Estimates from a network trained on simulations for known or invented materials (not first-principles results).

Calculations on a Gd dopant on a Na site (Gd_{Na}) in ZnNa2Ge2S6 in Cc with ML-r2SCAN with HSE06 band edges (remark: further charges may be stable; 4f levels left out) yield a (0/1−) thermodynamic transition level above the valence band edge of 3.0 eV. With ML-r2SCAN with HSE06 band edges, we obtain for As on the Se site (As_{Se}) in AlZnAsSe in R3m (remark: further charges may be stable) a (0/1−) thermodynamic transition level above the valence band edge of 0.2 eV. With ML-HSE06 hybrid DFT, we obtain for a N dopant on an O site (N_{O}) in CuLaOSe in P4/nmm (remark: further charges may be stable) a (0/1−) thermodynamic transition level above the valence band edge of 0.0 eV. With ML-r2SCAN+rVV10 with HSE06 band edges, we obtain for N on S's site in AgCd2InS4 in I-42m (remark: further charges may be stable) a (0/1−) thermodynamic transition level above the valence band edge of 0.7 eV. Calculations on a F self-interstitial (F_{i}) in Sr3BaF8 in Pm-3m with ML-r2SCAN with HSE06 band edges (remark: further charges may be stable) yield a (0/1−) thermodynamic transition level above the valence band edge of 2.0 eV. Calculations on Zn on Ga's site in GaN in P63mc with ML-r2SCAN with HSE06 band edges (remark: further charges may be stable) yield a (0/1−) thermodynamic transition level above the valence band edge of 0.5 eV. With ML-HSE06 hybrid DFT, we obtain for a N dopant on an O site (N_{O}) in ZnO in P63mc (remark: further charges may be stable) a (0/1−) thermodynamic transition level above the valence band edge of 1.4 eV. Calculations on a Si dopant on a N site (Si_{N}) in BeZnGe2N4 in I-4 with ML-HSE06 hybrid DFT (remark: further charges may be stable) yield a (0/1−) thermodynamic transition level above the valence band edge of 2.6 eV. With ML-HSE06 hybrid DFT, we obtain for Ti on Si's site in Si3N4 in P31c (remark: further charges may be stable) a (0/1−) thermodynamic transition level above the valence band edge of 3.9 eV. With ML-r2SCAN with HSE06 band edges, we obtain for a Si dopant on a S site (Si_{S}) in AlGaAg2S4 in I-4 (remark: further charges may be stable) a (0/1−) thermodynamic transition level above the valence band edge of 1.7 eV. With ML-HSE06 hybrid DFT, we obtain for a Li dopant on a Zn site (Li_{Zn}) in AlZn2AgS4 in I-42m (remark: further charges may be stable) a (0/1−) thermodynamic transition level above the valence band edge of 0.3 eV. Calculations on Ag vacancy in Ag3Sc2Ge3P6 in I-43m with ML-r2SCAN with HSE06 band edges (remark: further charges may be stable) yield a (0/1−) thermodynamic transition level above the valence band edge of 0.0 eV.